# A fitted model's guesses for known or invented materials

[ML-r2SCAN+rVV10] Y6GaBi2 in P-62m: plasma frequency = 1.80 eV
[ML-r2SCAN with HSE06 band edges] ZnGaAsS in R3m, H interstitial, under the most favorable growth conditions for the defect (remark: further charges may be stable): defect formation energy at mid-gap = 1.98 eV
[ML-r2SCAN+rVV10] Ba3Sc2P4 in Pnma, neutral Sc vacancy, Sc-rich: energy of formation = 5.06 eV
[ML-r2SCAN+rVV10] monolayer BiOCl on Nb(110): unrelaxed interfacial cleavage energy = 1.04 J/m^2
[ML-r2SCAN] AcTa6Ti15Nb6Sn3 in P-1: intrinsic resistivity at 300 K = 186 uOhm cm
[ML-r2SCAN] Ga0.66Zn0.34O1.33 glass (remark: a learned potential made the glass): static dielectric constant = 11.7
[ML-HSE06] K2PdSe2 in Cmcm, (010) surface, from the bulk band edges: valence band maximum below the vacuum level = 3.40 eV
[ML-r2SCAN+rVV10] Zn0.54Si0.31Sn0.15O1.46 glass (remark: a learned potential made the glass): material density = 4.63 g/cm^3
[ML-r2SCAN] PuTeO2F2 in Cmcm: modulus of rigidity = 37.7 GPa
[ML-r2SCAN+rVV10] Rb2MgCdBi2 in P-4m2: formation energy = -0.52 eV per atom
[ML-r2SCAN+rVV10] CsCaInCl6 in Pc: hole effective mass mh* = 11.4 m₀
[ML-r2SCAN] Zr8V6ZnPd5 in I4mm, (110) surface: Cl adsorption energy (r2SCAN) = -2.92 eV
[ML-r2SCAN] CsSbS2 in P21/c: effective mass of electrons = 0.81 m₀
[ML-r2SCAN] LaCaRuGe2 in I-4m2: plasma frequency = 2.87 eV
[ML-RPBE] Rh2Be2Mg in I4/mmm, (001) facet: DFT (RPBE) adsorption energy for O* = -0.69 eV
[ML-r2SCAN, quasi-harmonic to first order] SrCuSn in Imm2: r²SCAN orientation-averaged coefficient of linear thermal expansion at 300 K = 17.4 ppm/K